{"compound": "amorphous Sb53Te38Se9", "method": "an ML model of a learned potential", "mass density [g/cm3]": 5.99}